# Approximate values from a learned model for possibly hypothetical materials (not calculations)

[ML-r2SCAN] Sr2La2O5 (P21/m), temperature: 300: mean κ_lat at 300 K with no phonon–isotope scattering (r2SCAN phonon BTE) = 2.9 W/mK
[ML-r2SCAN] LaRuTeO6 (P312), at 300 K: lattice contribution to thermal conductivity in the isotopically pure limit = 6 W/mK
[ML-r2SCAN+U] cubic Au2Pt2O7 (Fd-3m), 300 K: lattice contribution to thermal conductivity in the isotopically pure limit = 18 W/mK
[ML-r2SCAN+rVV10] orthorhombic Ag3PaTe2Se2 (Cmm2), 300 K: lattice contribution to thermal conductivity in the isotopically pure limit = 0.6 W/mK